F6K3Sc (P21/c, no. 14) by ML-HSE06 → predicted energy band gap 9.22 eV
Ba2Se4Si (P21/m, no. 11), C at the Se position, in the growth that favours it most by ML-r2SCAN+rVV10 with HSE06 band edges (remark: further charges may be stable) → formation energy with the Fermi level at midgap 4.16 eV
AuNiSn (F-43m, no. 216) by ML-r2SCAN → ħω_p 7.54 eV
ScSi3/amorphous Al2O3 interface by ML-r2SCAN (remark: a learned potential made the glass) → unrelaxed W_sep 1.81 J/m2